At the ML model of a dielectric-dependent hybrid+SOC level, β-Al0.5Ga1.5O3/β-Al0.5In0.5GaO3 on β-In0.25Ga1.75O3(−201) (remark: this method failed a lab check) shows a valence band step from β-Al₀.₅In₀.₅GaO₃ to β-Al₀.₅Ga₁.₅O₃ of -0.30 eV.
According to an ML model of a dielectric-dependent hybrid+SOC, the β-Al₀.₇₅Ga₁.₂₅O₃/β-Al₁.₂₅Ga₀.₇₅O₃ interface, strained to β-Al₁.₂₅Ga₀.₇₅O₃ (010) (remark: this method failed a lab check) has a valence band step from β-Al₁.₂₅Ga₀.₇₅O₃ to β-Al₀.₇₅Ga₁.₂₅O₃ of 0.09 eV.
At the ML model of a dielectric-dependent hybrid+SOC level, BiAl0.75Sc0.25O3/SrHf0.5Ge0.5O3 on Y0.5Bi0.5Ga0.25Lu0.75O3(001) (remark: this method failed a lab check) shows a valence band step from SrHf₀.₅Ge₀.₅O₃ to BiAl₀.₇₅Sc₀.₂₅O₃ of 0.99 eV.
At the ML model of a dielectric-dependent hybrid+SOC level, the β-AlIn₀.₅Ga₀.₅O₃/β-Al₁.₅In₀.₂₅Ga₀.₂₅O₃ interface, strained to β-Al₀.₂₅In₀.₂₅Ga₁.₅O₃ (010) (remark: this method failed a lab check) shows a valence band step from β-Al₁.₅In₀.₂₅Ga₀.₂₅O₃ to β-AlIn₀.₅Ga₀.₅O₃ of 0.13 eV.
According to an ML model of a dielectric-dependent hybrid+SOC, the K₀.₅Na₀.₅TaO₃/CaZrO₃ interface, strained to LaLuO₃ (001) (remark: this method failed a lab check) has a valence band step from CaZrO₃ to K₀.₅Na₀.₅TaO₃ of 0.52 eV.
According to an ML model of a dielectric-dependent hybrid+SOC, the SrSnO₃/La₀.₅Bi₀.₅Sc₀.₅Lu₀.₅O₃ interface, strained to La₀.₅Bi₀.₅Sc₀.₅Lu₀.₅O₃ (001) (remark: this method failed a lab check) has a valence band step from La₀.₅Bi₀.₅Sc₀.₅Lu₀.₅O₃ to SrSnO₃ of -1.41 eV.
According to an ML model of a dielectric-dependent hybrid+SOC, the β-Al₀.₅In₀.₅GaO₃/β-In₀.₂₅Ga₁.₇₅O₃ interface, strained to β-Al₀.₇₅In₀.₅Ga₀.₇₅O₃ (010) (remark: this method failed a lab check) has a valence band step from β-In₀.₂₅Ga₁.₇₅O₃ to β-Al₀.₅In₀.₅GaO₃ of 0.21 eV.
At the ML model of a dielectric-dependent hybrid+SOC level, the β-In₀.₂₅Ga₁.₇₅O₃/β-Al₀.₇₅Ga₁.₂₅O₃ interface, strained to β-In₀.₂₅Ga₁.₇₅O₃ (2̄01) (remark: this method failed a lab check) shows a valence band step from β-Al₀.₇₅Ga₁.₂₅O₃ to β-In₀.₂₅Ga₁.₇₅O₃ of 0.14 eV.
At the ML model of a dielectric-dependent hybrid+SOC level, the LaInO₃/La₀.₅Bi₀.₅InO₃ interface, strained to PbZr₀.₅Sn₀.₅O₃ (001) (remark: this method failed a lab check) shows a valence band step from La₀.₅Bi₀.₅InO₃ to LaInO₃ of -0.52 eV.
According to an ML model of a dielectric-dependent hybrid+SOC, the KNb₀.₇₅Sb₀.₂₅O₃/BaZrO₃ interface, strained to KTaO₃ (001) (remark: this method failed a lab check) has a valence band step from BaZrO₃ to KNb₀.₇₅Sb₀.₂₅O₃ of 0.01 eV.
At the ML model of a dielectric-dependent hybrid+SOC level, the β-Al₁.₅In₀.₂₅Ga₀.₂₅O₃/β-Al₁.₂₅Ga₀.₇₅O₃ interface, strained to β-Al₀.₂₅Ga₁.₇₅O₃ (010) (remark: this method failed a lab check) shows a valence band step from β-Al₁.₂₅Ga₀.₇₅O₃ to β-Al₁.₅In₀.₂₅Ga₀.₂₅O₃ of -0.14 eV.
According to an ML model of a dielectric-dependent hybrid+SOC, KNbO3/LaAl0.5Y0.5O3 on KTaO3(001) (remark: this method failed a lab check) has a valence band step from LaAl₀.₅Y₀.₅O₃ to KNbO₃ of 0.18 eV.
At the ML model of a dielectric-dependent hybrid+SOC level, the LaAl₀.₇₅Lu₀.₂₅O₃/LaGaO₃ interface, strained to PrScO₃ (001) (remark: this method failed a lab check) shows a valence band step from LaGaO₃ to LaAl₀.₇₅Lu₀.₂₅O₃ of 0.23 eV.
According to an ML model of a dielectric-dependent hybrid+SOC, the β-Al₀.₇₅In₀.₂₅GaO₃/β-Al₀.₅In₀.₂₅Ga₁.₂₅O₃ interface, strained to β-AlIn₀.₅Ga₀.₅O₃ (010) (remark: this method failed a lab check) has a valence band step from β-Al₀.₅In₀.₂₅Ga₁.₂₅O₃ to β-Al₀.₇₅In₀.₂₅GaO₃ of -0.08 eV.
According to an ML model of a dielectric-dependent hybrid+SOC, the β-Al₁.₂₅In₀.₂₅Ga₀.₅O₃/β-Al₀.₅In₀.₂₅Ga₁.₂₅O₃ interface, strained to β-Ga₂O₃ (001) (remark: this method failed a lab check) has a valence band step from β-Al₀.₅In₀.₂₅Ga₁.₂₅O₃ to β-Al₁.₂₅In₀.₂₅Ga₀.₅O₃ of -0.28 eV.
At the ML model of a dielectric-dependent hybrid+SOC level, the CaHfO₃/LaInO₃ interface, strained to K₀.₅Ag₀.₅NbO₃ (001) (remark: this method failed a lab check) shows a valence band step from LaInO₃ to CaHfO₃ of -0.64 eV.
According to an ML model of a dielectric-dependent hybrid+SOC, the Sr₀.₅Ca₀.₅HfO₃/LaGaO₃ interface, strained to LaGa₀.₂₅In₀.₇₅O₃ (001) (remark: this method failed a lab check) has a valence band step from LaGaO₃ to Sr₀.₅Ca₀.₅HfO₃ of -0.53 eV.
At the ML model of a dielectric-dependent hybrid+SOC level, LaGaO3/CaZr0.75Sn0.25O3 on SrTiO3(001) (remark: this method failed a lab check) shows a valence band step from CaZr₀.₇₅Sn₀.₂₅O₃ to LaGaO₃ of 0.44 eV.
According to an ML model of a dielectric-dependent hybrid+SOC, the BiGaO₃/PbZrO₃ interface, strained to BaSnO₃ (001) (remark: this method failed a lab check) has a valence band step from PbZrO₃ to BiGaO₃ of 0.02 eV.
According to an ML model of a dielectric-dependent hybrid+SOC, the β-Al₁.₂₅In₀.₂₅Ga₀.₅O₃/β-AlIn₀.₂₅Ga₀.₇₅O₃ interface, strained to β-Ga₂O₃ (001) (remark: this method failed a lab check) has a valence band step from β-AlIn₀.₂₅Ga₀.₇₅O₃ to β-Al₁.₂₅In₀.₂₅Ga₀.₅O₃ of -0.08 eV.
According to an ML model of a dielectric-dependent hybrid+SOC, β-Al0.75In0.25GaO3/β-Al1.25Ga0.75O3 on β-Al0.25Ga1.75O3(−201) (remark: this method failed a lab check) has a valence band step from β-Al₁.₂₅Ga₀.₇₅O₃ to β-Al₀.₇₅In₀.₂₅GaO₃ of 0.36 eV.
According to an ML model of a dielectric-dependent hybrid+SOC, the β-AlIn₀.₂₅Ga₀.₇₅O₃/β-Al₁.₂₅In₀.₂₅Ga₀.₅O₃ interface, strained to β-Al₀.₂₅Ga₁.₇₅O₃ (010) (remark: this method failed a lab check) has a valence band step from β-Al₁.₂₅In₀.₂₅Ga₀.₅O₃ to β-AlIn₀.₂₅Ga₀.₇₅O₃ of 0.06 eV.
According to an ML model of a dielectric-dependent hybrid+SOC, the KNbO₃/BiGa₀.₅In₀.₅O₃ interface, strained to GdScO₃ (001) (remark: this method failed a lab check) has a valence band step from BiGa₀.₅In₀.₅O₃ to KNbO₃ of -0.76 eV.
According to an ML model of a dielectric-dependent hybrid+SOC, La0.5Bi0.5Al0.5Sc0.5O3/BaTiO3 on YScO3(001) (remark: this method failed a lab check) has a valence band step from BaTiO₃ to La₀.₅Bi₀.₅Al₀.₅Sc₀.₅O₃ of 0.54 eV.
At the ML model of a dielectric-dependent hybrid+SOC level, the PbSnO₃/KTa₀.₇₅Nb₀.₂₅O₃ interface, strained to LaGa₀.₅Sc₀.₅O₃ (001) (remark: this method failed a lab check) shows a valence band step from KTa₀.₇₅Nb₀.₂₅O₃ to PbSnO₃ of 0.57 eV.
According to an ML model of a dielectric-dependent hybrid+SOC, the La₀.₅Bi₀.₅ScO₃/KTa₀.₇₅Nb₀.₂₅O₃ interface, strained to SrTiO₃ (001) (remark: this method failed a lab check) has a valence band step from KTa₀.₇₅Nb₀.₂₅O₃ to La₀.₅Bi₀.₅ScO₃ of 1.17 eV.
At the ML model of a dielectric-dependent hybrid+SOC level, YScO3/Ba0.5Sr0.5Zr0.25Sn0.75O3 on SrHfO3(001) (remark: this method failed a lab check) shows a valence band step from Ba₀.₅Sr₀.₅Zr₀.₂₅Sn₀.₇₅O₃ to YScO₃ of 0.70 eV.
At the ML model of a dielectric-dependent hybrid+SOC level, the K₀.₅Na₀.₅Ta₀.₅Sb₀.₅O₃/SrZrO₃ interface, strained to NaNbO₃ (001) (remark: this method failed a lab check) shows a valence band step from SrZrO₃ to K₀.₅Na₀.₅Ta₀.₅Sb₀.₅O₃ of -0.36 eV.
At the ML model of a dielectric-dependent hybrid+SOC level, the La₀.₅Y₀.₅ScO₃/LaGaO₃ interface, strained to KTa₀.₂₅Nb₀.₇₅O₃ (001) (remark: this method failed a lab check) shows a valence band step from LaGaO₃ to La₀.₅Y₀.₅ScO₃ of -0.03 eV.
At the ML model of a dielectric-dependent hybrid+SOC level, the Sr₀.₅Pb₀.₅SnO₃/Ba₀.₅Sr₀.₅TiO₃ interface, strained to KNbO₃ (001) (remark: this method failed a lab check) shows a valence band step from Ba₀.₅Sr₀.₅TiO₃ to Sr₀.₅Pb₀.₅SnO₃ of 0.22 eV.
At the ML model of a dielectric-dependent hybrid+SOC level, the Sr₀.₅Ca₀.₅TiO₃/Sr₀.₅Pb₀.₅TiO₃ interface, strained to Sr₀.₅Pb₀.₅HfO₃ (001) (remark: this method failed a lab check) shows a valence band step from Sr₀.₅Pb₀.₅TiO₃ to Sr₀.₅Ca₀.₅TiO₃ of -0.53 eV.
At the ML model of a dielectric-dependent hybrid+SOC level, the PbTiO₃/NaNb₀.₇₅Sb₀.₂₅O₃ interface, strained to BaTiO₃ (001) (remark: this method failed a lab check) shows a valence band step from NaNb₀.₇₅Sb₀.₂₅O₃ to PbTiO₃ of 1.21 eV.